Machine-learning estimates, not calculations

- Al2O3 in C2/m, Ag migration by the interstitial mechanism, θ-phase, charge +2: ML-predicted r²SCAN migration barrier 0.47 eV
- ferroelectric orthorhombic hafnium(IV) oxide, titanium–potassium defect pair ($\mathrm{Ti_{Hf}}$–$\mathrm{K_{i}}$): surrogate HSE06 (remark: shallow levels aren't counted) (2+/+) charge transition level above the VBM 0.48 eV
- h-BN in P63/mmc, Y on B's site next to a vacancy of B: ML-estimated HSE06 pairing energy (($\mathrm{Y_{B}}$-$\mathrm{V_{B}}$)$^{•}$ formed from $\mathrm{Y_{B}}^{•}$ + $\mathrm{V_{B}}^{×}$, > 0 is attractive) 4.41 eV
- MgO in Fm-3m, Se migration by the vacancy mechanism, rock-salt, on O's site, paired with a vacancy of O, charge +2: ML-predicted r²SCAN migration barrier 2.92 eV
- HfSiO$_{4}$ (hafnium(IV) silicate) in I4$_{1}$/amd, copper atom occupying a silicon lattice site next to the vanadium interstitial: surrogate HSE06 pairing energy (($\mathrm{Cu_{Si}}$-$\mathrm{vanadium_{i}}$)$^{×}$ formed from $\mathrm{Cu_{Si}}$′′ + $\mathrm{vanadium_{i}}^{••}$, > 0 is attractive) 3.4 eV
- 4H-carborundum, carbon–chlorine defect pair (CSi–ClSi): surrogate HSE06 pairing energy (neutral defects, > 0 is attractive) 0.83 eV
- InGaZnO4 in P2/m, Al on In's site next to Si on Zn's site, an ordered alloy: ML-predicted HSE06 pairing energy (($\mathrm{Al_{In}}$-$\mathrm{Si_{Zn}}$)$^{••}$ formed from $\mathrm{Al_{In}}^{×}$ + $\mathrm{Si_{Zn}}^{••}$, > 0 is attractive) 0.04 eV
- w-aluminium nitride, manganese–carbon defect pair ($\mathrm{Mn_{Al}}$–$\mathrm{C_{i}}$): ML-HSE06 pairing energy (($\mathrm{Mn_{Al}}$-$\mathrm{C_{i}}$)$^{•}$ formed from $\mathrm{Mn_{Al}}^{×}$ + $\mathrm{C_{i}}^{•}$, > 0 is attractive) 1.48 eV
- cubic cadmium(II) telluride, nitrogen–nickel defect pair ($\mathrm{N_{Te}}$–$\mathrm{Ni_{i}}$): estimated HSE06 (remark: shallow levels aren't counted) (0/-) charge transition level above the VBM 0.86 eV
- tetragonal zirconium(IV) oxide in P4$_{2}$/nmc, aluminum diffusing interstitially, charge state +1: estimated HSE06 migration barrier 1.64 eV
- anatase (titanium(IV) oxide), boron–nitrogen defect pair (BTi–NO): ML-predicted HSE06 pairing energy (($\mathrm{B_{Ti}}$-$\mathrm{N_{O}}$)$^{••••}$ formed from $\mathrm{B_{Ti}}$′ + $\mathrm{N_{O}}^{•••••}$, > 0 is attractive) 2.58 eV
- β-gallium sesquioxide in C2/m, gallium–lithium defect pair ($\mathrm{Ga_{i}}$–$\mathrm{Li_{i}}$): surrogate HSE06 (remark: shallow levels aren't counted) (2+/0) charge transition level below the CBM 0.05 eV
- bixbyite diindium trioxide in Ia$\bar{3}$, potassium–scandium defect pair (KIn–ScIn): estimated HSE06 (remark: shallow levels aren't counted) (0/-) charge transition level above the VBM 0.93 eV
- HfZrO$_{4}$ (hafnium zirconate) in Pc, cadmium–silicon defect pair (CdZr–SiHf), compositionally ordered alloy: ML-HSE06 pairing energy (($\mathrm{Cd_{Zr}}$-$\mathrm{Si_{Hf}}$)$^{•}$ formed from $\mathrm{Cd_{Zr}}^{×}$ + $\mathrm{Si_{Hf}}^{•}$, > 0 is attractive) 0.86 eV
- GaN in P63mc, Cl migration by the vacancy mechanism, wurtzite, on N's site, paired with a vacancy of N, charge +3: surrogate r²SCAN migration barrier 3.86 eV
- 2H-tungsten(IV) selenide in P6$_{3}$/mmc, carbon–rhenium defect pair (CW–ReW): ML-predicted HSE06 pairing energy (($\mathrm{C_{W}}$-$\mathrm{Re_{W}}$)$^{•}$ formed from $\mathrm{C_{W}}^{×}$ + $\mathrm{Re_{W}}^{•}$, > 0 is attractive) -0.02 eV